- Np5Na3K2H10O20 (#36): ML-r2SCAN shifted to the HSE06 gap refractive index at 589 nm 1.8
- molybdenum disilicide (001) (molybdenum disilicide type) with an antimony(0001) overlayer: ML-r2SCAN+rVV10 (remark: this method failed a lab check) contact angle 0 degrees
- PdIr2Y4 (#166): ML-r²SCAN bulk over shear modulus 2.6
- Yb3Rb4TeF10 (#47): ML-r²SCAN interband ε2 (1.25 eV) 0.15
- Ir3ZrLa2Si4 (#115): ML-r²SCAN states at Fermi level 0.6 per eV per atom
- Sr3SbP (#194): ML-r2SCAN+rVV10 estimated band gap with spin-orbit coupling 0.8 eV
- Sc5PdIn4 (P4/mmm): ML-r²SCAN sunlight absorbed by an opaque piece 46 %
- chromium vanadate (#63): ML-r2SCAN+U highest phonon frequency 981 cm-1
- PtLa2O5 (#14), T/K = 300: ML-r²SCAN isochoric heat capacity 2.3 MJ/(m³ K)
- GaPt2Tb (#194): ML-r²SCAN permittivity at 633 nm (ε2) 12
- tungsten monoboride (110) (α-MoB type) with a silver(111) overlayer: ML-r2SCAN+rVV10 (remark: this method failed a lab check) contact angle 32 degrees